compound & space group & case & theory & tensile surface stress τ averaged over in-plane directions [N/m] \\
\hline
tetragonal Os₃Ca₅ & I4/mcm & (001) surface plane & ML-DFT-r2SCAN & 0.60 \\
tetragonal Mn₂CaBa₃O₈ & P4mm & (110) surface plane & ML-r²SCAN+U & 0.37 \\
SrTiZn & Pnma & (100) surface & ML-DFT-r2SCAN & 0.86 \\
TlFeO3 & Cmcm & (100) surface & ML-r²SCAN+U & 0.24 \\
tetragonal Ti₂Sc₂CaSr & P4/nmm & (102) surface plane & ML-DFT-r2SCAN & 0.39 \\
orthorhombic GaFe₃O₆ & Cmc2₁ & (130) surface plane & ML-DFT-r2SCAN & 0.38 \\
orthorhombic AlRh₂ & Pnnm & (100) surface plane & ML-DFT-r2SCAN & 1.59 \\
InHfSbO6 & P42nm & (110) surface & ML-DFT-r2SCAN & 0.50 \\
Cr2Co3Ni2 & C2/m & (110) surface & ML-DFT-r2SCAN & 1.12 \\
Nb2PdS6 & C2/m & (20-1) surface & ML-r²SCAN+rVV10 & 0.26 \\
tetragonal Sc₃P & P4₂/n & (110) surface plane & ML-DFT-r2SCAN & 0.55 \\
orthorhombic CoZrAs & Pnma & (210) surface plane & ML-DFT-r2SCAN & 2.03 \\
Co5NiMoIr & Pnma & (001) surface & ML-DFT-r2SCAN & 2.18 \\
tetragonal InCa₂Tm₂ & P4/mbm & (100) surface plane & ML-DFT-r2SCAN & 0.56 \\
HoWB4 & Pbam & (110) surface & ML-DFT-r2SCAN & 1.75 \\
monoclinic Cs₃GeS₃ & C2/m & (20-1) surface plane & ML-DFT-r2SCAN & 0.18 \\
tetragonal Mn₂PrSi₂ & I4/mmm & (001) surface plane & ML-DFT-r2SCAN & 1.04 \\
Zr2SnC & P63/mmc & (21-30) surface & ML-r²SCAN+rVV10 & 1.63 \\
trigonal SrAs₂ & P-3 & (0001) surface plane & ML-DFT-r2SCAN & 0.23 \\
rhombohedral AlZn₂Au₄La & R-3m & (10-14) surface plane & ML-DFT-r2SCAN & 1.55 \\
monoclinic AuFe₃MnN₄ & Cm & (010) surface plane & ML-DFT-r2SCAN & 0.92 \\
YPt2Ge2 & I4/mmm & (101) surface & ML-DFT-r2SCAN & 1.02 \\
trigonal Bi₃Li₉P₂ & P-3m1 & (10-10) surface plane & ML-r²SCAN+rVV10 & 0.15 \\
orthorhombic AlNbO₄ (aluminum niobate) & C222₁ & (100) surface plane & ML-DFT-r2SCAN & 0.25 \\